A fitted model's guesses for materials that may not exist:

shandite-type Pd$_3$Pb$_2$S$_2$; ML-r²SCAN+rVV10; visible light transmission (VLT) through a 10 nm film: 30 %
rhombohedral Ca$_2$La$_3$Sb$_3$O$_{14}$ [R$\bar{3}$m]; ML-r²SCAN shifted to the HSE06 gap; η$_{max}$ of an ideal 0.5 μm thick solar cell (direct transitions only): 0 %